All values below are estimates from a machine-learned model of what the named method would give, not calculations or measurements. Some random noise has been added.

Our ML-HSE06 estimate of the binding energy (cost of moving the two defects far apart, all species neutral) for the first-neighbour pair formed by a substitutional B atom and one Ga atom in place of a host Si atom in silicon is 0.3 eV.
Question: For a pair of adjacent defects in germanium comprising the Hf interstitial and a single Li interstitial, what is the binding energy (separated minus paired, all defects neutral) in ML-HSE06? Answer: 1.1 eV.
Turning to the first-neighbour pair formed by one Bi atom in place of a host Si atom and the Cr-on-Si substitution in SiGe, the ML-HSE06 binding energy (energy released when two neutral defects form a neutral pair) amounts to 1.5 eV.
ML-HSE06 binding energy for the first-neighbour pair formed by Sc occupying one Ge site and Ta on the Ge sublattice in SiGe (remark: all defects neutral): 1.7 eV.
In this work, the defect binding energy (pair and separate parts all uncharged, positive means bound) for Ge (Fd-3m) with the Hf_Ge substitutional defect sitting right next to a substitutional Sr atom at the ML-HSE06 level is about 2.4 eV.
The pair stabilization energy (energy saved by combining two neutral defects into a neutral complex) obtained with ML-HSE06 for Si containing substitutional C on the Si site and the N_i defect as nearest neighbours is 0.76 eV.
The ML-HSE06 result for the interstitial trapping energy of the Nb interstitial attached to a dopant-vacancy complex of composition Te2V in Si (remark: all defects neutral) is 1.82 eV.
In the case of silicon containing an interstitial F atom attached to a vacancy whose nearest neighbours include one N (remark: all defects neutral), the stepwise interstitial binding energy from ML-HSE06 is 3.14 eV.
[ML-HSE06] The complex binding energy (sum of the two neutral formation energies minus that of the neutral pair) for the Ge monovacancy and Zn at a site normally held by Ge side by side in SiGe, ordered as zinc blende (the real alloy is random) is about 1.3 eV.
We consider substitutional Co on the Ge site next to the Na_i defect in germanium, for which the ML-HSE06 neutral-pair binding energy (positive when the pair is more stable than its separate neutral parts) is 1.2 eV.
Applied to interstitial Al next to interstitial Hf in germanium, ML-HSE06 gives the binding energy (separated minus paired, all defects neutral) as about 1.5 eV.
Q: What is the ML-HSE06 neutral binding energy (referenced to the two isolated neutral defects, positive if pairing is favoured) for SiGe (F-43m) containing a single Au interstitial and Cu substituting for Ge as nearest neighbours? A: about 1.4 eV.
Turning to the S_i defect added to the vacancy-centred SeV cluster in silicon, the ML-HSE06 incremental binding energy (separate cluster and interstitial minus the combined complex, all neutral) amounts to about 4.9 eV.
Result for O occupying one Ge site and the Pt interstitial in adjacent positions in the SiGe lattice, ML-HSE06 level, pairing energy (isolated neutral defects minus neutral pair, positive if bound): 2.1 eV.
The entry for a vacancy with four Ge on neighbouring lattice sites in silicon after capturing the H_i defect (remark: all defects neutral) records the ML-HSE06 stepwise interstitial binding energy as 2.51 eV.
Checked the ML-HSE06 full dissociation energy (cost of separating the cluster into a vacancy and individual dopants, all neutral) for the CTe3V cluster in germanium and got about 7.07 eV.
ML-HSE06 predicts the neutral-interstitial binding energy for Si containing Li at an interstitial site attached to a single S3V defect to be about 2.07 eV.
This section concerns a vacancy with one Be and one Te on neighbouring lattice sites in germanium, whose overall cluster binding energy (all species neutral, positive when more stable than the fully separated parts) in ML-HSE06 is 3.1 eV.
